At the ML-r2SCAN level, amorphous Pd61Ta39 oxide (remark: a learned potential made the glass) shows an estimated gap with tail states of 2.5 eV.

According to ML-HSE06, As₂₀Ge₃₀S₄₄Se₆ glass (remark: a learned potential made the glass) has an estimated gap without tail states of 2.3 eV.

According to ML-r2SCAN, 72.9SiO₂–22.9MgO–4.2Y₂O₃ glass (mol%) (remark: a learned potential made the glass) has an estimated gap with tail states of 4.6 eV.

According to ML-r2SCAN, 51.2SiO₂–22Al₂O₃–26.8SrO glass (mol%) (remark: a learned potential made the glass) has an estimated gap with tail states of 4.3 eV.

According to ML-HSE06, 93GeO₂–7SrO glass (mol%) (remark: a learned potential made the glass) has an estimated gap with tail states of 4.6 eV.

At the ML-r2SCAN level, 77La₂O₃–23Sc₂O₃ glass (mol%) (remark: a learned potential made the glass) shows an estimated gap with tail states of 3.7 eV.

According to ML-HSE06, amorphous Se96Sr4 oxynitride with 13% N (remark: a learned potential made the glass) has an estimated gap with tail states of 3.7 eV.

At the ML-HSE06 level, Al₀.₆₄Ga₀.₃₆O₀.₈₆₃N₀.₄₂₅ glass (remark: a learned potential made the glass) shows an estimated gap with tail states of 3.6 eV.

According to ML-HSE06, Si₀.₆₈Al₀.₂₈Ti₀.₀₄O₁.₆₂N₀.₁₆ glass (remark: a learned potential made the glass) has an estimated gap with tail states of 4.1 eV.

According to ML-r2SCAN, 29.5Al₂O₃–35.6SiO₂–27.4MgO–7.5La₂O₃ glass (mol%) (remark: a learned potential made the glass) has an estimated gap with tail states of 4.2 eV.

According to ML-HSE06, amorphous As27Te14Sb11Se27S21 (remark: a learned potential made the glass) has an estimated gap without tail states of 1.9 eV.

According to ML-r2SCAN+D3, Ge₁₇Ga₆Se₇₇ glass (remark: a learned potential made the glass) has an estimated gap without tail states of 1.6 eV.

According to ML-HSE06, amorphous As14S86 (remark: a learned potential made the glass) has an estimated gap without tail states of 3.0 eV.

At the ML-HSE06 level, amorphous Si79La21 oxide (remark: a learned potential made the glass) shows an estimated gap with tail states of 5.8 eV.

At the ML-HSE06 level, 54SiO₂–46MgO glass (mol%) (remark: a learned potential made the glass) shows an estimated gap with tail states of 5.4 eV.

According to ML-r2SCAN, Si₀.₄₁Ta₀.₃₆Y₀.₂₃O₁.₄₅₁N₀.₄₀₉ glass (remark: a learned potential made the glass) has an estimated gap with tail states of 3.0 eV.

According to ML-r2SCAN, amorphous Se88Ta12 oxynitride with 10% N (remark: a learned potential made the glass) has an estimated gap with tail states of 2.6 eV.

At the ML-r2SCAN level, 54MgO–40.2SiO₂–5.8Ta₂O₅ glass (mol%) (remark: a learned potential made the glass) shows an estimated gap with tail states of 4.2 eV.

According to ML-HSE06, S₂₅Te₇₅ glass (remark: a learned potential made the glass) has an estimated gap without tail states of 1.2 eV.

According to ML-HSE06, Sb₁₆Si₇S₇₇ glass (remark: a learned potential made the glass) has an estimated gap without tail states of 2.4 eV.

At the ML-HSE06 level, Si₀.₉Ti₀.₁O₁.₅₈₁N₀.₂₇₉ glass (remark: a learned potential made the glass) shows an estimated gap with tail states of 3.6 eV.

At the ML-r2SCAN+D3 level, As₂₂Ge₁₀Se₆₈ glass (remark: a learned potential made the glass) shows an estimated gap without tail states of 1.8 eV.

According to ML-HSE06, Ga₂₂Te₇₈ glass (remark: a learned potential made the glass) has an estimated gap without tail states of 1.3 eV.

According to ML-HSE06, As₆₂Se₃₈ glass (remark: a learned potential made the glass) has an estimated gap without tail states of 1.9 eV.